Surrogate-model predictions

With ML-predicted DFT-HSE06, we obtain for a hafnium-for-lanthanum substitution complexed with a boron-for-lanthanum substitution (HfLa–BLa) in hexagonal lanthanum(III) oxide (P-3m1) a binding energy (positive if they attract) (B_La(-2) + Hf_La(0) → B_La–Hf_La(-2)) of 0.71 eV.
Calculations on an antimony-for-tin substitution complexed with a phosphorus-for-tin substitution (SbSn–PSn) in rutile stannic oxide (P4_2/mnm) with estimated DFT-HSE06 yield a binding energy (positive if they attract) (Fermi level at mid-gap) of -0.23 eV.
With surrogate DFT-r2SCAN, we obtain for vacancy-mediated carbon diffusion on the oxygen sublattice in garnet Y3Al5O12 (Ia-3d) (neutral charge state) a migration barrier of 1.9 eV.
Calculations on a tungsten-for-gallium substitution complexed with a chlorine-for-oxygen substitution (WGa–ClO) in monoclinic gallia with ML-DFT-HSE06 yield a binding energy (positive if they attract) (Cl_O(+1) + W_Ga(+2) → Cl_O–W_Ga(+3)) of -1.04 eV.
With ML-estimated DFT-HSE06, we obtain for a germanium-for-molybdenum substitution complexed with a chlorine-for-sulfur substitution (GeMo–ClS) in 2H-molybdenum(IV) sulfide (P6_3/mmc) a binding energy (positive if they attract) (between neutral defects) of 1.46 eV.
Calculations on chlorine at an interstitial site complexed with a scandium-for-calcium substitution (Cl_i–Sc_Ca) in cubic calcium difluoride with surrogate DFT-HSE06 (remark: shallow levels aren't counted) yield a transition level above valence band (-1/-2) of 9.1 eV.
Calculations on nitrogen at an interstitial site complexed with an indium-for-zinc substitution (N_i–In_Zn) in zinc(II) oxide with estimated DFT-HSE06 yield a binding energy (positive if they attract) (In_Zn(+1) + N_i(-1) → In_Zn–N_i(0)) of 0.79 eV.
With ML-DFT-HSE06, we obtain for nitrogen at an interstitial site complexed with fluorine at an interstitial site (N_i–F_i) in monoclinic hafnium dioxide (P2_1/c) (remark: shallow levels aren't counted) a transition level above valence band (+3/+2) of 0.38 eV.